Estimates, from a fitted model

At ambient conditions the ML-estimated volume per atom of Rb2Nd4O7 is 17.77 Å³.
At ambient conditions the ML-estimated volume per atom of MnSi2Pb is 18.18 Å³.
At ambient conditions the ML-estimated volume per atom of GdKGeS4 is 25.3 Å³.
At ambient conditions the ML-estimated volume per atom of CrK2H2Cl5O is 20.8 Å³.
At ambient conditions the ML-estimated volume per atom of K3Au2Br9 (potassium gold bromide) is 33.4 Å³.
At ambient conditions the ML-estimated volume per atom of Pr16Co9Ag9 is 23.3 Å³.
At ambient conditions the ML-estimated volume per atom of Ca7H2IrN5 is 16.07 Å³.
At ambient conditions the ML-estimated volume per atom of Rb6Bi2P8Os3S32 is 25.6 Å³.